Estimates from a network trained on simulations for materials that may not exist:

a-In14Ge30Te19Se37 | ML-r2SCAN+rVV10 (remark: a learned potential made the glass) | energy of formation from the elements: -0.21 eV/atom
SiB6As [P-1] | ML-r2SCAN+rVV10 | mh*: 0.75 m_0
GaCu2LaGe [P4/nmm], (1 1 1) slab | ML-r2SCAN | electron work function: 3.77 eV
1L TiS3/In(001) | ML-r2SCAN+rVV10 | unrelaxed work of separation W_sep: 0.47 J m-2
Gd2O3(110)/CuGaSe2(101) heterojunction | ML-r2SCAN+rVV10 with HSE06 band edges (remark: 4f levels left out) | Ev(Gd2O3) - Ev(CuGaSe2): -2.19 eV
β-AlGaO3/β-AlIn0.25Ga0.75O3 heterostructure, coherently strained to (001)-oriented β-In0.25Ga1.75O3 | an ML model of a dielectric-dependent hybrid + spin-orbit coupling (remark: this method failed a lab check) | Ec(β-AlIn0.25Ga0.75O3) - Ec(β-AlGaO3): -0.31 eV
CrAg3F6 [R-3c] | ML-r2SCAN+U and HSE06 | high-frequency dielectric constant: 2.72
NbLuN2 [P63/mmc] | ML-r2SCAN (remark: without LO-TO splitting) | maximum zone-center phonon frequency (no LO-TO splitting): 662 1/cm
PbYCuSe3 [Cmcm] | ML-r2SCAN | elastic shear modulus: 23.8 GPa
Sn3In3CrNbF15 [C2/c] | ML-r2SCAN | electron effective mass: 10.9 m_0
Al0.6875Ga0.3125P/GaAs0.8125P0.1875 on GaAs0.34P0.66(110) | ML-HSE06 + spin-orbit coupling (remark: this method failed a lab check) | Ev(Al0.6875Ga0.3125P) - Ev(GaAs0.8125P0.1875): -0.95 eV
TaSr2N3 [C2/c], W_Ta center | ML-HSE06 (remark: further charges may be stable) | charge-state transition level (0/+1) referenced to the VBM: 2.70 eV
AgCuCs4P2 [C2/m], (1 0 2) slab | ML-r2SCAN+rVV10 | ionization energy: 1.72 eV
Au2Bi deposited on Si(110) | ML-r2SCAN with HSE06 band edges (remark: this method failed a lab check) | n-SBH: 0.73 eV
RbLiNp2S4 [C2/c], Rb vacancy, in the growth that favours it most | ML-r2SCAN with HSE06 band edges (remark: further charges may be stable) | E_form (EF at midgap): 0.12 eV
Zr2Fe2CoCu12Ni [P21/m] | ML-r2SCAN | elastic shear modulus: 60 GPa
Hf2Ga3 deposited on ZnTe(001) | ML-r2SCAN with HSE06 band edges (remark: this method failed a lab check) | n-SBH: 1.27 eV
monolayer SnSe on Au(111) | ML-r2SCAN+rVV10 with HSE06 band edges (remark: this method failed a lab check) | n-SBH: 1.02 eV
W [Pm-3n], dilute Cu solute | ML-r2SCAN | E_sol relative to the pure solute element: 1.23 eV
P41212 SiO2(101) on F-43m AlSb(100) | ML-r2SCAN+rVV10 (remark: this method failed a lab check) | interfacial work of separation: 1.94 J m-2
Cr5MgSe8 [F-43m], V_Se⁰ center, Se-rich regime | ML-r2SCAN+rVV10 | formation energy E_f: 2.41 eV
bilayer Bi2TeS2 | ML-r2SCAN+rVV10 (remark: this method failed a lab check) | work of adhesion: 0.278 J m-2
a-Ge17As25Se58 | ML-r2SCAN+rVV10 (remark: a learned potential made the glass) | energy of formation from the elements: -0.11 eV/atom
CoMnTi14C12N4 [R3m] | ML-r2SCAN | formation energy: -1.09 eV/atom